Calculated results with some random noise added

With approximate HSE06 hybrid DFT, we obtain for C on O's site next to Ta on Hf's site in monoclinic HfO2 (P21/c) (remark: C_O–Ta_Hf(+7) may not be converged; the host may rearrange around C_O(+6); C_O(+6) may not be converged) a pair binding energy ((C(O)–Ta(Hf))⁺⁷ formed from C(O)⁺⁶ + Ta(Hf)⁺¹, positive if bound) of -1.83 eV. Calculations on a complex of Mg substituting for Zr and F at an interstitial site in monoclinic ZrO₂ (P2₁/c, #14) with approximate HSE06 hybrid DFT (remark: Mg_Zr–F_i(-1) can rearrange into a lower defect; Mg_Zr–F_i can rearrange into a lower defect; F_i can rearrange into a lower defect) yield a pair binding energy ((Mg(Zr)–Fᵢ)⁻¹ formed from Mg(Zr)⁰ + Fᵢ⁻¹, positive if bound) of 1.19 eV.